Machine-learning estimates, not calculations

Crystal	Functional	Remark	Work of separation [J m-2]
P6_3/mmc Pm(0001) covered by Pm-3m MgAg(110)	ML-estimated r2SCAN+rVV10	-	2.02
Fddd RuGa2(001) covered by Fm-3m YP(100)	ML-estimated r2SCAN+rVV10	this method failed a lab check: work of separation	1.77
I41/a SrZnF4(112) on F-43m GaAs(111)B	ML-estimated r2SCAN+rVV10	-	0.58
I4/mcm Hf2Ge(112) covered by Fd-3m LaNi2(111)	ML-estimated r2SCAN+rVV10	-	2.97
Pm-3m CuAu3(100) on Pbam Bi2Al4O9(001)	ML-estimated r2SCAN+rVV10	this method failed a lab check: work of separation	0.84
Pm-3m TiRu(110) on P6/mmm NdGa2(0001)	ML-estimated r2SCAN+rVV10	-	3.29
I4/mcm Ta2Ni(110) covered by P4/mmm NbRu(110)	ML-estimated r2SCAN+rVV10	-	5.45
F-43m BeS(100) covered by P2_13 RhSi(100)	ML-estimated r2SCAN+rVV10	this method failed a lab check: work of separation	1.46
Cmcm V2B3(111) on Pm-3m CoGa(110)	ML-estimated r2SCAN+rVV10	-	3.33
P-3m1 La2O3(0001) covered by Pnma BaCO3(100)	ML-estimated r2SCAN+rVV10	-	0.8
P-3m1 Nd2O2Se(01-11) covered by Pbam Ti9Se2(010)	ML-estimated r2SCAN+rVV10	this method failed a lab check: work of separation	1.29
P-4m2 AlGaAs2(001) [zincblende (100)] covered by Pm-3m ZrRh3(100)	ML-estimated r2SCAN+rVV10	this method failed a lab check: work of separation	3.25
Fm-3m Ni(111) on Fm-3m La(111)	ML-estimated r2SCAN+rVV10	-	3.63
Fm-3m PbSe(110) covered by Imm2 Cu2SnTe3(121)	ML-estimated r2SCAN+rVV10	this method failed a lab check: work of separation	0.54
Fm-3m TiC(100) covered by Pm-3m ScRh3(100)	ML-estimated r2SCAN+rVV10	-	3.49
Pm-3m LaPb3(110) covered by Pa-3 PdAs2(110)	ML-estimated r2SCAN+rVV10	-	1.7
P4/mmm MnIr(112) covered by Fm-3m CoSi2(111)	ML-estimated r2SCAN+rVV10	-	3.86
Fe(110) on Ca-ended CaSnO3(010) (orthorhombic perovskite structure)	ML-estimated r2SCAN+rVV10	this method failed a lab check: a work of adhesion's change between two substrates	1.18
Fm-3m Yb(110) on I-42d CuAlTe2(110)	ML-estimated r2SCAN+rVV10	this method failed a lab check: work of separation	1.59
Fm-3m NdS(100) covered by I4/mmm TiGa3(112)	ML-estimated r2SCAN+rVV10	-	1.39
Fm-3m BaTe(100) covered by P-3m1 Pd3P2S8(0001)	ML-estimated r2SCAN+rVV10	-	0.15
Pm-3m LaMg(100) covered by P6/mmm HfB2(11-20)	ML-estimated r2SCAN+rVV10	-	2.96
Fm-3m ScSe(100) covered by Fm-3m Co2MnSi(110)	ML-estimated r2SCAN+rVV10	-	2.08
C2/c Ba2ZnO3(001) on I41/amd TaBO4(110)	ML-estimated r2SCAN+rVV10	-	1.06